Surrogate-model predictions

Compound & Symmetry & System & Theory & Remark & Result \\
\hline
θ-alumina & C2/m & Si-Ti pair (Si_{O}–Ti_{Al}) & ML-HSE06 hybrid DFT & shallow levels aren't counted & transition level above valence band (+4/+3) 1.42 eV \\
CuAu-type InGaAs2 & - & Na-Si pair (Na_{In}–Si_{Ga}), atomically ordered alloy & surrogate HSE06 hybrid DFT & shallow levels aren't counted & transition level above valence band (0/-1) 0.01 eV \\
4H-SiC & P63mc & P on C's site next to interstitial Na & surrogate HSE06 hybrid DFT & shallow levels aren't counted & transition level above valence band (+2/0) 2.95 eV \\
c-indium oxide & - & Zr-Fe pair (Zr_{In}–Fe_{i}) & surrogate HSE06 hybrid DFT & shallow levels aren't counted & transition level above valence band (+3/+2) 1.56 eV \\